Approximate values: calculated results with some random noise added.

With exchange and correlation described by approximate r²SCAN, the (-/2-) double acceptor level above the valence band for Ga on Si's site next to Ga on Si's site in zinc-blende SiGe (F-43m, an ordered alloy) is 0.22 eV.
If you need the Φ$_{Bn}$ shift for C_Si at the a-Hf$_{0.50}$Si$_{0.50}$/Si contact (sample 3, plane 1, site 2, neighbours: 3 Hf, 3 Si), approximate HSE06+SOC gives about 0.36 eV.
We report the approximate r2SCAN+rVV10 with HSE06 band edges valence band offset ΔE$_v$ (positive if lower in SnF$_4$) for Fm-3m BaSe(100) on I4/mmm SnF4(001) as about 5.02 eV.
What does approximate r²SCAN give for the upper-bound estimate of the three-dimensional migration energy barrier of Ge hopping between interstitial positions in tetragonal SnO (P4/nmm, charge state +2)? about 1.26 eV.
